Machine-learning estimates for real and hypothetical materials

When In$_{0.4375}$Al$_{0.5625}$As/AlAs$_{0.5}$P$_{0.5}$, strained to InP (001) is calculated with ML-HSE06 + spin-orbit coupling (remark: this method failed a lab check), the conduction-band offset (second layer minus the first layer) is -0.21 eV.
We ran ML-HSE06 + spin-orbit coupling on CdSe/In$_{0.75}$Al$_{0.25}$P, strained to GaP (001) (remark: this method failed a lab check) and found that its conduction-band offset (second layer minus the first layer) is 0.77 eV.
We ran ML-HSE06 + spin-orbit coupling on In$_{0.25}$Al$_{0.1875}$Ga$_{0.5625}$As/MgS$_{0.75}$Te$_{0.25}$, strained to AlAs$_{0.8125}$P$_{0.1875}$ (001) (remark: this method failed a lab check) and found that its conduction-band offset (second layer minus the first layer) is 0.46 eV.
When AlAs$_{0.125}$P$_{0.75}$Sb$_{0.125}$/Hg$_{0.0625}$Mg$_{0.9375}$S, strained to Si$_{0.375}$Ge$_{0.625}$ (001) is calculated with ML-HSE06 + spin-orbit coupling (remark: this method failed a lab check), the conduction-band offset (second layer minus the first layer) is 0.16 eV.